Estimated by a model fitted to DFT

[estimated r2SCAN+rVV10] I4₁/a CaWO₄(001)/I4₁/a CaMoO₄(101) junction: work of separation = 0.75 J/m²